ML estimates for possibly hypothetical materials (not first-principles results).

1. Ca3Ge2O7 in Ima2, Ca and Ge on each other's sites, charge: 0: ML-r²SCAN energy required to interchange two atoms on nearby lattice sites 3.47 eV
2. trigonal Ca3Al3SbSi2O14 in #150, aluminum–silicon anti-site defect pair, charge: 0: ML-r²SCAN energy required to interchange two atoms on nearby lattice sites 1.07 eV
3. orthorhombic Ti4Fe2As3 in #38, titanium–iron anti-site defect pair, charge: 0: ML-r²SCAN energy required to interchange two atoms on nearby lattice sites 0.85 eV
4. monoclinic Sr6Y2Ga4O15 in #13, yttrium–strontium anti-site defect pair, charge: 0: ML-r²SCAN energy required to interchange two atoms on nearby lattice sites 0.88 eV
5. monoclinic GaVO4 (gallium orthovanadate) in #7, vanadium–gallium anti-site defect pair, charge: 0: ML-r²SCAN energy required to interchange two atoms on nearby lattice sites 2.30 eV
6. triclinic Zn6In3Cu3Ag8S4 in #2, copper–zinc anti-site defect pair, charge: 0: ML-r²SCAN energy required to interchange two atoms on nearby lattice sites -0.02 eV
7. Hf8Mn in I4/mmm, Mn and Hf on each other's sites, charge: 0: ML-r²SCAN energy required to interchange two atoms on nearby lattice sites 0.53 eV
8. cubic NdOs4Sb12 in #204, neodymium–antimony anti-site defect pair, charge: 0: ML-r²SCAN energy required to interchange two atoms on nearby lattice sites 2.83 eV